Predictions of a model fitted to DFT (not simulated directly).

- Pb(111) on Mo2B(101) (CuAl2 structure): ML-r2SCAN+rVV10 (remark: this method failed a lab check) work of separation (WoS) 2.4 J/m2